These calculated values have been blurred a little, so none is exact.

What does approximate r2SCAN meta-GGA give for the 2D migration barrier in the (0 0 1) plane of N migration by the interstitial mechanism in SnO (P4/nmm, tetragonal, charge -1) (remark: In r2SCAN a form with the displaced host atom further from the guest, or the host further rearranged, lies up to 0.5 eV below the lowest compact form)? 1.34 eV.
According to approximate HSE06 hybrid DFT, the barrier to long-range migration in three dimensions for the Sn–vacancy pair moving on the Ga sublattice in gallium phosphide (-2 charge state) equals 2.37 eV.
The approximate r2SCAN meta-GGA data give the barrier to long-range migration in three dimensions for He interstitial migration in silver as about 0.05 eV.
The approximate r2SCAN meta-GGA E_m along [0 1 0] for Ge interstitial migration in monoclinic alumina (No. 12, θ-phase, neutral) is about 0.22 eV.
For the E_m along [1 1 0] of Ni migration by the vacancy mechanism in TiSi2 (Fddd, C54, on Ti's site, paired with a vacancy of Ti), approximate r2SCAN meta-GGA yields about 3.45 eV.
[approximate r2SCAN meta-GGA] The E_m along [0 0 1] for As interstitial migration in trigonal silica (No. 154, α-quartz, -1 charge state) is about 1.08 eV.
Approximate HSE06 hybrid DFT puts the 2D migration barrier in the (0 0 1) plane for Sn interstitial migration in gallium nitride (+2 charge state) at about 0.9 eV.
Going by approximate HSE06 hybrid DFT, the E_m along [1 0 1] for Mo migration by the interstitial mechanism in ZrO2 (P21/c, monoclinic, charge +2, unpaired electrons: 2) (remark: In HSE06 the form with 0 unpaired electrons is 0.13 eV lower, and its own barrier is 3.35 eV) should be about 2.51 eV.
Approximate r2SCAN meta-GGA | K migration by the interstitial mechanism in AlAs (F-43m, zinc-blende, charge +1) | barrier to long-range migration in three dimensions | 1.4 eV
In approximate HSE06 hybrid DFT, the E_m along [0 1 0] associated with Zn migration by the interstitial mechanism in Al2O3 (C2/m, θ-phase, charge +2) is 0.8 eV.
Here the E_m along [0 1 0] for the Ge–vacancy pair moving on the Al sublattice in monoclinic alumina (No. 12, θ-phase, -2 charge state) is given by approximate HSE06 hybrid DFT as 2.64 eV.
Approximate r2SCAN meta-GGA | Pd interstitial migration in cubic YAG (No. 230, garnet, neutral) | barrier to long-range migration in three dimensions | 0.13 eV
The approximate HSE06 hybrid DFT 2D migration barrier in the (0 0 1) plane for B interstitial migration in hexagonal molybdenum disulfide (No. 194, bulk 2H, -1 charge state) is 0.82 eV.
For Ni interstitial migration in aluminum arsenide (neutral), we find the approximate HSE06 hybrid DFT barrier to long-range migration in three dimensions to be 0.5 eV.
As for the Se–vacancy pair moving on the Si sublattice in silicon (neutral, unpaired electrons: 2) (remark: If the spin changes on the way, to 0 unpaired electrons, the barrier in r2SCAN could be as low as 2.00 eV; If the spin changes on the way, to 0 unpaired electrons, the barrier in HSE06 could be as low as 2.01 eV), the barrier to long-range migration in three dimensions with approximate r2SCAN meta-GGA comes out at about 2.1 eV.
System: Mo interstitial migration in cadmium telluride (+1 charge state, unpaired electrons: 5); functional: approximate HSE06 hybrid DFT; barrier to long-range migration in three dimensions: about 0.08 eV.
If approximate r2SCAN meta-GGA is used for Sn migration by the interstitial mechanism in Al2O3 (C2/m, θ-phase, charge +4) (remark: r2SCAN's barrier changed by +0.51 eV from the smaller supercell to the larger, so it may not be converged in the cell's size; In r2SCAN a form with the displaced host atom further from the guest, or the host further rearranged, lies up to 0.4 eV below the lowest compact form; The r2SCAN search in 100 sites also met a path whose top is at only about 1.6 eV), the resulting E_m along [0 0 1] is about 2.14 eV.
For the barrier to long-range migration in three dimensions of the Cu–vacancy pair moving on the Ta sublattice in cubic tantalum (No. 229, bcc), approximate r2SCAN meta-GGA yields about 1.33 eV.
